Estimates, from a fitted model

For each compound: ML-estimated thermal conductivity κ [W/m·K]; ML-estimated energy of formation [eV/atom]
PdCaSiO₄ | 4.3 -2.57
Gd₂.₈₈Pb₀.₁₂Fe₅O₁₂ | 4.0 -2.51
ZrBSn | 30 -0.73
CuCo₀.₃Sn₁.₇S₄ | 1.2 -0.50
ScCuSb | 15 -0.69
Bi₁₂.₄₈As₀.₅₂O₂₀ (I23, cubic) | 1.0 -1.26
MgSiSbP | 9 -0.33
sulfur tetrachloride (SCl₄) | 1.3 -0.30
LiGaF₄ | 4.9 -3.07
Mn₂Si | 9 -0.33
TlYbTe₂ | 0.8 -1.06
Ti₀.₈₂Y₀.₁₈O₁.₉₂₆ | 2.0 -3.40
Fe₂SbCl₇ | 1.0 -1.04
La3YbO6 | 3.1 -3.78
ordered Al₁.₂₅Ga₀.₇₅O₃ | 10 -3.03
CdSi3Sn3Te10 | 0.49 -0.24